These calculated values have been blurred a little, so none is exact

When Hf on Al's site next to O on N's site in wurtzite AlN in P63mc is calculated with approximate HSE06 hybrid DFT, the (2+/+) charge transition level above the VBM is 4.15 eV.
We ran approximate HSE06 hybrid DFT on Si at a substitutional site next to a H interstitial defect in cubic diamond (carbon) (remark: Si_C–H_i(0) is lower with its parts further apart) and found that its (+/0) charge transition level below the CBM is 3.17 eV.
When migration of the Mg interstitial in titania (TiO2) in P42/mnm (rutile, +2 charge state) is calculated with approximate HSE06 hybrid DFT, the E_m along [0 0 1] is 0.61 eV.
When an In substitutional on Hf next to an O vacancy in baddeleyite-type hafnium dioxide is calculated with approximate HSE06 hybrid DFT, the (2+/+) charge transition level above the VBM is 0.52 eV.
We ran approximate HSE06 hybrid DFT on a Ge substitutional on Zr next to a Ti substitutional on Zr in baddeleyite (zirconium oxide) and found that its complex binding energy for (Ge_Zr–Ti_Zr)^3- from Ge_Zr^2- + Ti_Zr^- (positive = bound) is 0.17 eV.
We ran approximate HSE06 hybrid DFT on B on Be's site next to interstitial H in wurtzite BeO in P63mc (remark: B_Be–H_i(-4) may not be converged) and found that its complex binding energy for (B_Be–H_i)^4- from B_Be^3- + H_i^- (positive = bound) is 0.71 eV.
When Si on Al's site next to a vacancy of Al in zinc-blende AlAs in F-43m is calculated with approximate HSE06 hybrid DFT (remark: Si_Al–v_Al can rearrange into a lower defect; v_Al can rearrange into a lower defect), the complex binding energy for (Si_Al–V_Al)^+ from Si_Al^+ + V_Al^0 (positive = bound) is 0.62 eV.
We ran approximate r2SCAN meta-GGA on migration of the N interstitial in germanium oxide (GeO2) in P3121 (α-quartz, -1 charge state) and found that its E_m (3D) is 1.96 eV.
When a Cl substitutional on Te next to a Te vacancy in zinc telluride (ZnTe) in F-43m is calculated with approximate HSE06 hybrid DFT (remark: the host may rearrange around Cl_Te–v_Te(+1)), the (3+/+) charge transition level above the VBM is 0.52 eV.
When a Cu substitutional on Ga in ZB gallium(III) arsenide is calculated with approximate HSE06 hybrid DFT, the (-/2-) charge transition level below the CBM is 0.47 eV.
We ran approximate HSE06 hybrid DFT on a B substitutional on Ga next to a Ga interstitial in alpha-gallium(III) nitride and found that its complex binding energy for (B_Ga–Ga_i)^+ from B_Ga^0 + Ga_i^+ (positive = bound) is 3.42 eV.
When a P substitutional on Si next to a P substitutional on Si in 4H-carborundum is calculated with approximate HSE06 hybrid DFT, the complex binding energy for (P_Si–P_Si)^2+ from P_Si^+ + P_Si^+ (positive = bound) is -0.55 eV.
We ran approximate HSE06 hybrid DFT on migration of the He interstitial in magnesia (MgO) in Fm-3m (rock-salt, neutral) and found that its E_m (3D) is 0.51 eV.
We ran approximate r2SCAN meta-GGA on Mg migration by the interstitial mechanism in InGaAs2 in P-4m2 (ordered zinc-blende, charge +2) and found that its energy barrier for migration within the (0 0 1) plane is 1.07 eV.
We ran approximate HSE06 hybrid DFT on a Br substitutional on Te next to a Cd vacancy in cubic cadmium(II) telluride and found that its complex binding energy for (Br_Te–V_Cd)^+ from Br_Te^+ + V_Cd^0 (positive = bound) is 0.59 eV.
We ran approximate HSE06 hybrid DFT on F on O's site next to N on O's site in bixbyite In2O3 in Ia-3 and found that its complex binding energy for (F_O–N_O)^2+ from F_O^+ + N_O^+ (positive = bound) is -0.3 eV.
We ran approximate r2SCAN meta-GGA on migration of the Ti interstitial in yttrium trifluoride (YF3) in Pnma (orthorhombic, +2 charge state, unpaired electrons: 2) and found that its E_m along [0 1 0] is 1.67 eV.
We ran approximate HSE06 hybrid DFT on N on O's site next to interstitial Cu in α-quartz SiO2 in P3221 and found that its complex binding energy for neutral pair from neutral constituents (positive = bound) is 5.8 eV.
When an Al substitutional on Si next to an Al substitutional on Si in hafnium orthosilicate (HfSiO4) in I41/amd is calculated with approximate HSE06 hybrid DFT, the complex binding energy for (Al_Si–Al_Si)^0 from Al_Si^0 + Al_Si^0 (positive = bound) is 1.12 eV.
When Cl on Se's site next to a vacancy of Zn in zinc-blende ZnSe in F-43m is calculated with approximate HSE06 hybrid DFT (remark: the host may rearrange around Cl_Se–v_Zn(+1); the host may rearrange around v_Zn(+1)), the complex binding energy for Fermi energy at the valence band edge (positive = bound) is 0.42 eV.
When an In substitutional on Ga next to an O vacancy in β-gallia is calculated with approximate HSE06 hybrid DFT, the complex binding energy for (In_Ga–V_O)^2+ from In_Ga^0 + V_O^2+ (positive = bound) is 0.19 eV.
We ran approximate r2SCAN meta-GGA on Si-vacancy-assisted migration of Si-site S in elemental silicon (Si) in Fd-3m (diamond-cubic, neutral) (remark: By r2SCAN's final energies the form with 2 unpaired electrons is 0.03 eV lower, but its own barrier failed a test; By HSE06's final energies the form with 2 unpaired electrons is 0.12 eV lower, but its own barrier failed a test) and found that its E_m (3D) is 1.68 eV.
When a Ta substitutional on Hf next to a Hf vacancy in hafnium zirconate (HfZrO4) in Pc (an ordered alloy) is calculated with approximate HSE06 hybrid DFT (remark: the host may rearrange around Ta_Hf–v_Hf(+1); v_Hf(0) can rearrange into a lower defect; the host may rearrange around v_Hf(0); v_Hf can rearrange into a lower defect), the complex binding energy for (Ta_Hf–V_Hf)^+ from Ta_Hf^+ + V_Hf^0 (positive = bound) is 0.17 eV.
When an Al substitutional on Sn next to an In substitutional on Sn in rutile stannic oxide in P42/mnm is calculated with approximate HSE06 hybrid DFT, the complex binding energy for (Al_Sn–In_Sn)^0 from Al_Sn^0 + In_Sn^0 (positive = bound) is 0.7 eV.
We ran approximate HSE06 hybrid DFT on an O substitutional on S next to an O substitutional on S in molybdenite (molybdenum(IV) sulfide) in P63/mmc and found that its complex binding energy for neutral pair from neutral constituents (positive = bound) is 0.1 eV.
We ran approximate HSE06 hybrid DFT on a Ge substitutional on Si next to a Hf substitutional on Si in β-trisilicon tetranitride (remark: some electrons of Hf_Si(-2) may be the host's own) and found that its complex binding energy for Fermi energy at the conduction band edge (positive = bound) is -0.7 eV.
When Ru migration by the interstitial mechanism in ZnO in P63mc (wurtzite, charge +3, unpaired electrons: 1) is calculated with approximate r2SCAN meta-GGA (remark: The search reached its limit of time before it had tried every likely hop, so a lower path is likelier than usual), the E_m (3D) is 1.26 eV.
We ran approximate HSE06 hybrid DFT on Ag on Zn's site in zinc-blende ZnS in F-43m and found that its (0/-) charge transition level above the VBM is 0.43 eV.
When a N substitutional on O next to a N substitutional on O in rhombohedral perovskite lanthanum aluminum oxide is calculated with approximate HSE06 hybrid DFT, the complex binding energy for (N_O–N_O)^2- from N_O^- + N_O^- (positive = bound) is -0.42 eV.
We ran approximate HSE06 hybrid DFT on a N vacancy next to a H interstitial defect in c-boron nitride (remark: the atom fills the vacancy; v_N–H_i can rearrange into a lower defect; v_N can rearrange into a lower defect) and found that its complex binding energy for (V_N–H_i)^2+ from V_N^+ + H_i^+ (positive = bound) is 3.16 eV.
We ran approximate HSE06 hybrid DFT on Mg on In's site next to Si on In's site in zinc-blende InP in F-43m and found that its complex binding energy for Fermi energy at the valence band edge (positive = bound) is 0.21 eV.
We ran approximate HSE06 hybrid DFT on a F substitutional on O next to a Si vacancy in sinoite (disilicon dinitride oxide) (remark: the host may rearrange around F_O–v_Si(+1); v_Si can rearrange into a lower defect) and found that its complex binding energy for (F_O–V_Si)^+ from F_O^+ + V_Si^0 (positive = bound) is 3.28 eV.